Neural-network predictions for real and hypothetical materials (not simulated directly)

ML-HSE06 predicts that Ga on Mg's site in Mg10Ta2Ga5P3N20 in P-1 (remark: further charges may be stable) has a (+/0) donor level above the valence band of 3.2 eV.

ML-r²SCAN with HSE06 band edges predicts that a vacant arsenic site in Al2As3Ga in Cc, #9 (remark: further charges may be stable) has a (+/0) donor level above the valence band of 1.0 eV.

ML-r²SCAN+rVV10 with HSE06 band edges gives europium at the calcium position in Ba2CaTe3 in P-3m1, #164 (remark: further charges may be stable) a (+/0) donor level above the valence band of 0.5 eV.

ML-HSE06 predicts that a tellurium-on-beryllium antisite defect in Be3MgTe4 in P-43m, #215 (remark: further charges may be stable) has a (+/0) donor level above the valence band of 0.7 eV.

ML-DD-RSH-CAM gives F on O's site in PbSn3O8 in C2/c (remark: further charges may be stable) a (+/0) donor level above the valence band of 3.1 eV.

ML-HSE06 predicts that aluminum at the zinc position in Li2SnTe4Zn in I-4, #82 (remark: further charges may be stable) has a (+/0) donor level above the valence band of 1.7 eV.

ML-r²SCAN with HSE06 band edges predicts that tungsten at the tantalum position in M-O4TaTb (remark: further charges may be stable; 4f levels left out) has a (+/0) donor level above the valence band of 3.9 eV.

ML-r²SCAN with HSE06 band edges gives hydrogen at the oxygen position in B3 OZn (remark: further charges may be stable) a (+/0) donor level above the valence band of 2.3 eV.

ML-DD-RSH-CAM gives indium at the cadmium position in Cd2HgSeTe2 in Cmc21, #36 (remark: further charges may be stable) a (+/0) donor level above the valence band of 1.3 eV.

ML-HSE06 gives a vacant oxygen site in GdO8RbW2 in C2/c, #15 (remark: further charges may be stable) a (+/0) donor level above the valence band of 3.8 eV.

ML-r²SCAN+rVV10 with HSE06 band edges gives the indium self-interstitial in AlGa2InO6 in P21/c, #14 (remark: further charges may be stable) a (+/0) donor level above the valence band of 4.2 eV.

ML-r²SCAN with HSE06 band edges predicts that a vacant antimony site in FrRb2Sb in Fm-3m, #225 (remark: further charges may be stable) has a (+/0) donor level above the valence band of 1.4 eV.